Estimates, from a fitted model

ML-estimated lattice thermal conductivity κ_L [W/(m K)]:
TaCoSi | 19.7
Ta0.81Co0.8Mn0.2Sb | 2.94
Ag3Dy2NaTe5 | 0.57
NiPd0.1Te1.9 | 4.07
Cu2.01Zn1.03Sn0.9212Mg0.0588S4 | 5.8
tetragonal YbFeGe3 (I4mm, #107) | 3.33
SmInSb2 | 2.00
CuIn0.1Al0.9Te2 | 4.76